Surrogate-model predictions

Fm-3m Cu(100) on a Cmcm LaRh(001) substrate by ML-predicted r²SCAN+rVV10 => work of separation 2.5 J/m2